1. K2RhZn3 (R-3m, #166): ML-r²SCAN product of bulk resistivity and mean free path (ρ0λ) along the optimal axis 15.7 ×10⁻¹⁶ Ω m²
2. Ba2Au3P (Pmm2, #25): ML-r²SCAN product of bulk resistivity and mean free path (ρ0λ) along the optimal axis 21.0 ×10⁻¹⁶ Ω m²
3. Ga4CRh4 (I4/mmm): ML-r²SCAN product of bulk resistivity and mean free path (ρ0λ) along the optimal axis 12.3 ×10⁻¹⁶ Ω m²
4. Pr2Cu5SbOs2 (R-3, #148): ML-r²SCAN product of bulk resistivity and mean free path (ρ0λ) along the optimal axis 24.0 ×10⁻¹⁶ Ω m²
5. Sr3Ca2ScSe6 (C2/m): ML-r2SCAN+rVV10 product of bulk resistivity and mean free path (ρ0λ) along the optimal axis 35.5 ×10⁻¹⁶ Ω m²
6. Ti4N (P2/m): ML-r²SCAN product of bulk resistivity and mean free path (ρ0λ) along the optimal axis 16.5 ×10⁻¹⁶ Ω m²
7. Zr4CoRu3 (Pmmm, #47): ML-r²SCAN product of bulk resistivity and mean free path (ρ0λ) along the optimal axis 15.1 ×10⁻¹⁶ Ω m²
8. Bi3Zn3Ga2 (Cmcm, #63): ML-r²SCAN product of bulk resistivity and mean free path (ρ0λ) along the optimal axis 15.5 ×10⁻¹⁶ Ω m²
9. AgZn2P (R3m, #160): ML-r²SCAN product of bulk resistivity and mean free path (ρ0λ) along the optimal axis 22.1 ×10⁻¹⁶ Ω m²
10. MgTiPd (P4/nmm, #129): ML-r²SCAN product of bulk resistivity and mean free path (ρ0λ) along the optimal axis 11.4 ×10⁻¹⁶ Ω m²
11. Mn2Ir5Al (Pbam, #55): ML-r²SCAN product of bulk resistivity and mean free path (ρ0λ) along the optimal axis 14.0 ×10⁻¹⁶ Ω m²
12. La12Pt5Sn (Immm): ML-r²SCAN product of bulk resistivity and mean free path (ρ0λ) along the optimal axis 29.0 ×10⁻¹⁶ Ω m²
13. AgMn3S6 (C2/m, #12): ML-r²SCAN product of bulk resistivity and mean free path (ρ0λ) along the optimal axis 43.2 ×10⁻¹⁶ Ω m²
14. Mo2MnGaN (P4/mmm): ML-r²SCAN product of bulk resistivity and mean free path (ρ0λ) along the optimal axis 10.1 ×10⁻¹⁶ Ω m²
15. CoVO5 (Cmcm, #63): ML-r2SCAN+rVV10 product of bulk resistivity and mean free path (ρ0λ) along the optimal axis 31.2 ×10⁻¹⁶ Ω m²
16. MgGeAl2 (P4/mmm, #123): ML-r²SCAN product of bulk resistivity and mean free path (ρ0λ) along the optimal axis 6.86 ×10⁻¹⁶ Ω m²